Source of all values: a machine-learned model estimating the named method's output, not calculations or measurements. Some random noise has been added.

Turning to a defect pair in SiGe, ordered as zinc blende (the real alloy is random) with substitutional Mg on the Ge site next to the Y_Si substitutional defect, the ML-HSE06 pair stabilization energy (energy saved by combining two neutral defects into a neutral complex) amounts to about 2.5 eV.
Modelling the C_Te substitutional defect and an interstitial Cl atom on neighbouring sites in ZnTe (F-43m) with ML-HSE06, one finds that the complex binding energy (sum of the two neutral formation energies minus that of the neutral pair) is about 2.3 eV.
The ML-HSE06 functional places the pair binding energy (neutral charge states, negative if unbound) for the nearest-neighbour configuration of one N atom in an interstitial position and substitutional P on the Si site in HfSiO4 at 4.27 eV.
The short answer is that the ML-HSE06 neutral-pair binding energy for a defect pair in AlAs (F-43m) with Sb on the As sublattice next to the Au-on-Al substitution is 0.6 eV.
